CuAu (101) on quartz-type SiO2 (0001) by ML-r2SCAN+rVV10 (remark: this method failed a lab check) => ideal work of separation (W_sep) 0.33 J m-2
CuAu (101) on LaScO3 (100) by ML-r2SCAN+rVV10 (remark: this method failed a lab check) => ideal work of separation (W_sep) 1.10 J m-2
TiAl (101) on Al-ended Ta2AlC (0001) by ML-r2SCAN+rVV10 (remark: this method failed a lab check) => ideal work of separation (W_sep) 3.37 J m-2
Cd (0001) on BaO-ended BaSnO3 (001) by ML-r2SCAN+rVV10 (remark: this method failed a lab check) => ideal work of separation (W_sep) 0.59 J m-2
Pb (001) on Si2N2O (010) by ML-r2SCAN+rVV10 (remark: this method failed a lab check) => ideal work of separation (W_sep) 0.84 J m-2
Ta (110) on Mo-ended SrMoO3 (001) by ML-r2SCAN+rVV10 (remark: this method failed a lab check) => ideal work of separation (W_sep) 3.52 J m-2
V (110) on Mo-ended Mo2B (001) by ML-r2SCAN+rVV10 (remark: this method failed a lab check) => ideal work of separation (W_sep) 5.53 J m-2
Cd (0001) on MoB2 (10−14) by ML-r2SCAN+rVV10 (remark: this method failed a lab check) => ideal work of separation (W_sep) 1.77 J m-2
Sn(100) on Ti2N(110) (anti-rutile structure) by ML-r2SCAN+rVV10 (remark: this method failed a lab check) => ideal work of separation (W_sep) 2.71 J m-2
CoAl (110) on Nb-ended NbB2 (0001) by ML-r2SCAN+rVV10 (remark: this method failed a lab check) => ideal work of separation (W_sep) 4.89 J m-2
Pt3Sn (111) on LaScO3 (001) by ML-r2SCAN+rVV10 (remark: this method failed a lab check) => ideal work of separation (W_sep) 1.28 J m-2
Al3Sc(111) on VSi2(11−21) (C40 structure) by ML-r2SCAN+rVV10 (remark: this method failed a lab check) => ideal work of separation (W_sep) 2.64 J m-2
Ir(001) on Ti-ended Ti5Si3(0001) (Mn5Si3 structure) by ML-r2SCAN+rVV10 (remark: this method failed a lab check) => ideal work of separation (W_sep) 5.52 J m-2
Cr(110) on BeO(10−10) (wurtzite structure) by ML-r2SCAN+rVV10 (remark: this method failed a lab check) => ideal work of separation (W_sep) 1.05 J m-2
K(110) on BN(110) (zinc blende structure) by ML-r2SCAN+rVV10 (remark: this method failed a lab check) => ideal work of separation (W_sep) 0.39 J m-2
In (101) on ZrSi (210) by ML-r2SCAN+rVV10 (remark: this method failed a lab check) => ideal work of separation (W_sep) 1.63 J m-2
Rh (111) on Ta2C (01−12) by ML-r2SCAN+rVV10 (remark: this method failed a lab check) => ideal work of separation (W_sep) 4.76 J m-2
Y (0001) on LaB6 (111) by ML-r2SCAN+rVV10 (remark: this method failed a lab check) => ideal work of separation (W_sep) 2.44 J m-2
Nb(110) on C(0001) (graphite structure) by ML-r2SCAN+rVV10 (remark: this method failed a lab check) => ideal work of separation (W_sep) 1.36 J m-2
Zn (0001) on CdF2 (110) by ML-r2SCAN+rVV10 (remark: this method failed a lab check) => ideal work of separation (W_sep) 0.81 J m-2
Ag (001) on Sr-ended SrMoO3 (001) by ML-r2SCAN+rVV10 (remark: this method failed a lab check) => ideal work of separation (W_sep) 1.03 J m-2
Pt(001) on TiO2(110) (rutile structure) by ML-r2SCAN+rVV10 (remark: this method failed a lab check) => ideal work of separation (W_sep) 1.15 J m-2
NiAl (110) on Al-ended Ti2AlN (0001) by ML-r2SCAN+rVV10 (remark: this method failed a lab check) => ideal work of separation (W_sep) 2.99 J m-2
Cr(110) on TiSi(001) (FeB structure) by ML-r2SCAN+rVV10 (remark: this method failed a lab check) => ideal work of separation (W_sep) 3.57 J m-2